In place of calculations or measurements, all entries below give a machine-learned model's estimate of what the named method would yield. Some random noise has been added.

Going by estimated r²SCAN, the best-site segregation energy (interface minus semiconductor interior) for the N_i defect at an interface site in the a-Al2Si2O7/Ge(001) stack (remark: an idealized interface; a learned potential made the glass) should be -0.14 eV.
When a nearest-neighbor Wᵢ–Hᵢ pair in InGaZnO₄ (No. 10, an ordered alloy) is treated with estimated HSE, the E_bind (energy cost of separating the pair) for neutral defects is 0.9 eV.
As for an extra oxygen atom between lattice sites at the boundary between Si(001) and a film of Pb (fcc) (remark: an idealized interface), the solute segregation energy (energy with the dopant at its preferred interface site less that with it in the semiconductor) with estimated r²SCAN comes out at -0.41 eV.
In the case of an interstitial zinc atom at the interface that Ge(111) forms with Hf5Ge3 (remark: an idealized interface), the segregation energy per atom (most stable interface position minus a position inside the semiconductor) from estimated r²SCAN is about -1.1 eV.
Using estimated HSE, we find that the E_b for neutral pair from neutral constituents (positive = bound) for the Co–Sc complex (Co_Ge–Sc_i) in zinc-blende SiGe (an ordered alloy) is 2.08 eV.
